These calculated values have been blurred a little, so none is exact

- bixbyite Y2O3 [Ia-3, #206], vacancy-assisted diffusion of substitutional C on O sites, -2 charge state: approximate r2SCAN (remark: At the highest saddle the closed shell isn't the lowest electronic state) migration barrier for 3D diffusion 2.5 eV
- Sc2O3 [Ia-3], Zr migration by the vacancy mechanism, bixbyite, on Sc's site, paired with a vacancy of Sc, charge -2: approximate r2SCAN migration barrier for 3D diffusion 2.73 eV
- θ-Al2O3 [C2/m, #12], Br interstitial migration, -1 charge state: approximate r2SCAN (remark: In r2SCAN a form with the displaced host atom further from the guest, or the host further rearranged, lies up to 0.5 eV below the lowest compact form) Em along [0 1 0] 0.68 eV
- Si [Fd-3m], H migration by the interstitial mechanism, diamond-cubic, charge +1: approximate HSE06 migration barrier for 3D diffusion 0.85 eV